The following values are all machine-learning estimates of the named functional's results, rather than calculations or measurements. Some random noise has been added.

When the first-neighbour pair formed by the B-on-Si substitution and a single Ti interstitial in Si (Fd-3m) (remark: all defects neutral) is treated with ML-predicted HSE06, the pair binding energy is 1.53 eV.
For the pair binding energy for an extra N atom between lattice sites adjacent to one Fe atom in place of a host Ge atom in Ge (remark: all defects neutral), the ML-predicted HSE06 value is about 1.7 eV.
The predicted defect binding energy (pair and separate parts all uncharged, positive means bound) for W substituting for Si adjacent to Au on the Si sublattice in Si, using ML-predicted HSE06, is about 0.32 eV.
Turning to Ge with substitutional Ga on the Ge site sitting right next to the S_i defect (remark: all defects neutral), the ML-predicted HSE06 pairwise binding energy amounts to about 0.3 eV.
For SiGe, ordered as zinc blende (the real alloy is random) with B occupying one Ge site sitting right next to the Ni-on-Si substitution, the pair stabilization energy (energy saved by combining two neutral defects into a neutral complex) expected from ML-predicted HSE06 is 0.1 eV.
